Crystal & Space group & Functional & Plasma frequency [eV] \\
\hline
ZrMoGa3 & C2/m & ML-r2SCAN & 2.7 \\
Y4Gd5La15P24 & P-6m2 & ML-r2SCAN & 0.7 \\
GaZr2Si3 & I4/m & ML-r2SCAN & 3.7 \\
Ba4Ca3 & R3 & ML-r2SCAN & 1.0 \\
SiNb5Pt2 & P-4m2 & ML-r2SCAN & 2.6 \\
Er2RuPt2Rh8 & Fmm2 & ML-r2SCAN & 3.8 \\
Pt2MgP & Pnma & ML-r2SCAN & 3.0 \\
Pd3IrIn4AlCe3 & I4/mmm & ML-r2SCAN & 2.6 \\
MgTa9B2Au4N4 & Imm2 & ML-r2SCAN & 2.9 \\
Pd9Mg2Sc & P4/mmm & ML-r2SCAN & 4.5 \\
Cu3Pd4Sb & P4/mmm & ML-r2SCAN+rVV10 & 5.1 \\
ScAlZnFeAgAu & P4/mmm & ML-r2SCAN & 3.5 \\
Au2ScP & Cmcm & ML-r2SCAN & 3.7 \\
Zr2Mo & C2/m & ML-r2SCAN & 3.8 \\
Ga10CrAl4Ba6 & P-62m & ML-r2SCAN & 2.3 \\
Zr4RhTe8 & P-3m1 & ML-r2SCAN & 2.4 \\
Rh4MgLa2Sb3 & P-4m2 & ML-r2SCAN & 3.1 \\
Ti8NbBi2 & C2/m & ML-r2SCAN & 1.3 \\
AgGa14In7Al5Hf7 & P3m1 & ML-r2SCAN & 3.6 \\
Y2Sb5 & C2/c & ML-r2SCAN & 2.8 \\
Fe6Ca2P5 & I4/mmm & ML-r2SCAN & 1.8 \\
Ni5Sc2Si4 & Fmmm & ML-r2SCAN & 3.5 \\
Rh3CrLa2As4 & P-4m2 & ML-r2SCAN & 2.8 \\
MoScAs4 & Pbam & ML-r2SCAN & 2.1 \\
In2La3Se & Immm & ML-r2SCAN+rVV10 & 2.5 \\
La2Ir5Cu4 & Fmmm & ML-r2SCAN & 3.0 \\
Ca3PtGa3 & C2/m & ML-r2SCAN & 3.2 \\
Ir2Bi4NiMg6O24 & P2/m & ML-r2SCAN+U & 0.6 \\
In3Cu2Y2 & C2/m & ML-r2SCAN & 4.0 \\
Ru3NiHf4 & Pmmm & ML-r2SCAN & 3.8 \\
Mn2La5Se2 & Cmce & ML-r2SCAN+rVV10 & 1.4 \\
Pd4Mg9Y11 & Cmmm & ML-r2SCAN & 2.4 \\